compound  symmetry  system  theory  remark  result
U5Ti3Sb2N10  Pmmn  (001) surface  an ML model of the study of adsorption in HSE06 (starting from r2SCAN's structures)  -  adsorption energy of N by HSE06 0.55 eV
tantalum manganese silicide (Ta<sub>18</sub>Mn<sub>6</sub>Si<sub>5</sub>)  Cmmm  (041) slab  an ML model of the study of adsorption in HSE06 (starting from r2SCAN's structures)  -  adsorption energy of H by HSE06 -1.27 eV
Pnma BaCu2S2(100) on Fm-3m MgO(100)  -  -  ML-r2SCAN+rVV10 with HSE06 band edges  -  valence offset (film less substrate) 2.21 eV
P2<sub>1</sub>/c As<sub>2</sub>Se<sub>3</sub>(010) covered by Pnnm CuSe<sub>2</sub>(010)  -  -  ML-r2SCAN+rVV10  this method failed a lab check  work of separation 0.31 J/m²
melt-quenched amorphous Te-Sn (23 at.% Sn, balance Te)  -  -  ML-r2SCAN+rVV10  a learned potential made the glass  formation energy 0.01 eV/atom
melt-quenched amorphous Se-Ag-Sb-As (13 at.% Ag, 9 at.% Sb and 7 at.% As, balance Se)  -  -  ML-r2SCAN+rVV10  a learned potential made the glass  Young's modulus 21.2 GPa
monolayer InSe on VSe2  -  -  ML-r2SCAN+rVV10  -  unrelaxed work of separation 0.25 J/m²
amorphous Mg52Si35Al13 oxide  -  -  ML-hybrid DFT (HSE06)  a learned potential made the glass  estimated gap with tail states 5.22 eV
Ti9SnS16  P-3m1  -  ML-DFT (r2SCAN)  -  resistivity at 300 K 125 μΩ cm
YIr<sub>2</sub> on F-terminated diamond(111)  -  -  ML-r2SCAN with HSE06 band edges  this method failed a lab check  electron barrier 0.64 eV
AgGaSnO2  Pca21  (010) surface  ML-r2SCAN+rVV10  -  work function 4.31 eV
scandium mercury nitride (Sc<sub>3</sub>Hg<sub>2</sub>N<sub>2</sub>)  R-3m  -  ML-DFT (r2SCAN)  -  plasma frequency 3.75 eV
V<sub>3</sub>Pt on BeTe(001)  -  -  ML-DFT (r2SCAN)  -  interface energy 1.44 J/m²
BBi  Cmme  -  ML-DFT (r2SCAN)  -  plasma frequency 5.91 eV
Er on β-Ga<sub>2</sub>O<sub>3</sub>(100)  -  -  ML-r2SCAN with HSE06 band edges  this method failed a lab check; 4f levels left out  electron barrier 0.06 eV
Hf3UO8  Cc  -  ML-r2SCAN+U  -  energy of formation -3.79 eV per atom